{"compound": "Sc3AgAu", "space_group": "Cmcm, No. 63", "method": "ML-r²SCAN", "reflectance at 633 nm [%]": 48.4}
{"compound": "TaCo2Pd", "space_group": "R-3m, No. 166", "method": "ML-r²SCAN", "reflectance at 633 nm [%]": 60.5}
{"compound": "Sn5TePt5", "space_group": "C2/m, No. 12", "method": "ML-r2SCAN+rVV10", "reflectance at 633 nm [%]": 59.1}
{"compound": "YMgLaAu", "space_group": "F-43m, No. 216", "method": "ML-r²SCAN", "reflectance at 633 nm [%]": 54.0}
{"compound": "K2SnBi", "space_group": "Pbcm, No. 57", "method": "ML-r²SCAN", "reflectance at 633 nm [%]": 38.8}
{"compound": "MnCu2Pd4Au4", "space_group": "P-43m", "method": "ML-r²SCAN", "reflectance at 633 nm [%]": 61.8}
{"compound": "Y3ZnGa2Te2As3", "space_group": "P-1, No. 2", "method": "ML-r2SCAN+rVV10", "reflectance at 633 nm [%]": 38.3}
{"compound": "Cu3AsO4", "space_group": "I-42m, No. 121", "method": "ML-r²SCAN", "reflectance at 633 nm [%]": 16.6}
{"compound": "Pt5Ni", "space_group": "C2/m", "method": "ML-r²SCAN", "reflectance at 633 nm [%]": 75.8}
{"compound": "MgNb2Ge18", "space_group": "Cccm, No. 66", "method": "ML-r²SCAN", "reflectance at 633 nm [%]": 52.9}
{"compound": "SnBiAs2", "space_group": "R-3m, No. 166", "method": "ML-r²SCAN", "reflectance at 633 nm [%]": 85.7}
{"compound": "CaZn29Ni2", "space_group": "Fm-3c, No. 226", "method": "ML-r²SCAN", "reflectance at 633 nm [%]": 72.0}
{"compound": "PrNiGe2", "space_group": "Cmcm", "method": "ML-r²SCAN", "reflectance at 633 nm [%]": 49.5}
{"compound": "Sr3Ca3V2Cu2Bi6", "space_group": "Cmcm", "method": "ML-r2SCAN+rVV10", "reflectance at 633 nm [%]": 39.5}
{"compound": "Sr2Ga5Sn3", "space_group": "P-4m2", "method": "ML-r²SCAN", "reflectance at 633 nm [%]": 61.3}
{"compound": "Cr3Cu", "space_group": "Cmmm, No. 65", "method": "ML-r²SCAN", "reflectance at 633 nm [%]": 54.0}